Output of a DFT surrogate for real and hypothetical materials.

MgHg₂Zn₂Te₅ (I4̄m2, #119), Zn vacancy, under the most favorable growth conditions for the defect / ML-r²SCAN+rVV10 with HSE06 band edges (remark: further charges may be stable) / E_form (E_F at midgap): 0.73 eV
BaSO₄ (Cmcm, #63), native O interstitial, under the most favorable growth conditions for the defect / ML-r²SCAN with HSE06 band edges (remark: further charges may be stable) / E_form (E_F at midgap): 2.49 eV
Fr₂Mg₃S₄ (Ibam, #72), S vacancy, under the most favorable growth conditions for the defect / ML-r²SCAN with HSE06 band edges (remark: further charges may be stable) / E_form (E_F at midgap): 0.62 eV
RuSbTe (P21/c), Sn on Te's site, in the growth that favours it most / ML-r²SCAN with HSE06 band edges (remark: further charges may be stable) / E_form (E_F at midgap): 0.82 eV
BiInS3 (Pnma), Mg on In's site, in the growth that favours it most / ML-r²SCAN+rVV10 with HSE06 band edges (remark: further charges may be stable) / E_form (E_F at midgap): 0.41 eV
YScSe₃ (Cmcm, #63), N on the Se site, under the most favorable growth conditions for the defect / ML-r²SCAN+rVV10 with HSE06 band edges (remark: further charges may be stable) / E_form (E_F at midgap): 1.58 eV
Tl₃Ga₅O₁₂ (Ia3̄d, #230), interstitial H atom / an ML model of the study of a defect (r²SCAN, against HSE06's band edges) (remark: further charges may be stable) / E_f(defect) at E_F = (E_V + E_C)/2 for the most favorable chemical potentials: -0.47 eV
Ga₂O₃ (C2/m, #12), Cu on the Ga site, under the most favorable growth conditions for the defect / ML-r²SCAN with HSE06 band edges (remark: further charges may be stable) / E_form (E_F at midgap): 1.06 eV
Sr₆CaHf(BO₃)₆ (R3̄, #148), Ho on the Ca site, under the most favorable growth conditions for the defect / ML-r²SCAN with HSE06 band edges (remark: further charges may be stable) / E_form (E_F at midgap): -0.68 eV
SrNdCuS₃ (Pnma, #62), Nd vacancy, under the most favorable growth conditions for the defect / ML-r²SCAN+rVV10 with HSE06 band edges (remark: further charges may be stable) / E_form (E_F at midgap): 1.70 eV
MgCd3Te4 (P-43m), interstitial H / an ML model of the study of a defect (r²SCAN+rVV10, against HSE06's band edges) (remark: further charges may be stable) / E_f(defect) at E_F = (E_V + E_C)/2 for the most favorable chemical potentials: 2.05 eV
Cd₂Mg₂TeSe₃ (C2, #5), Al on the Mg site / an ML model of the study of a defect (r²SCAN+rVV10, against HSE06's band edges, with one trapped carrier's self-interaction removed) (remark: further charges may be stable) / E_f(defect) at E_F = (E_V + E_C)/2 for the most favorable chemical potentials: -0.38 eV